# A fitted model's guesses for known or invented materials

ML-DFT (r2SCAN) gives Li11Ho2Nb3Cd6O22 (P-1) (remark: 4f levels left out) a r2SCAN gap without the coupling of 3.16 eV.

ML-DFT (r2SCAN) predicts that ScOAl (C2/m) has a states at Fermi level of 0.219 per eV per atom.